Output of a DFT surrogate for possibly hypothetical materials (not calculations):

According to ML-r²SCAN, B2HHoO5(101) surface (P21) (remark: 4f levels left out) has an ionisation energy of 6.6 eV. At the ML-r2SCAN+D4 level, AsLuO3(10-11) surface (R-3) shows an ionisation energy of 5.9 eV. At the ML-r2SCAN+U level, BiCrO6Te(10-12) surface (P-31c) shows an ionisation energy of 5.8 eV. At the ML-r2SCAN+rVV10 level, magnesium telluride(100) surface (Pm-3n) shows an ionisation energy of 6.2 eV. At the ML-r²SCAN level, Lu2O5Ru(11-2) surface (C2/c) shows an ionisation energy of 4.8 eV. At the ML-r2SCAN+rVV10 level, Cs3NpTe4(001) surface (Pnma) shows an ionisation energy of 3.5 eV. At the ML-r²SCAN level, CaFKO4SiSr(010) surface (Ima2) shows an ionisation energy of 4.3 eV. At the ML-r²SCAN level, Ag2GeHgS4(100) surface (Pna21) shows an ionisation energy of 5.9 eV. According to ML-r2SCAN+rVV10, the (001) surface of Cu4Te3P7N27O14 (P21/c) has an ionisation energy of 6.6 eV. According to ML-r²SCAN, the (210) surface of PIO5 (P-421m) has an ionisation energy of 7.9 eV. At the ML-r2SCAN+rVV10 level, ordered NaBr0.2Cl0.8(0001) surface (R-3m) shows an ionisation energy of 7.3 eV. According to ML-r²SCAN, Be2K2O3(10-2) surface (P21/c) has an ionisation energy of 3.3 eV.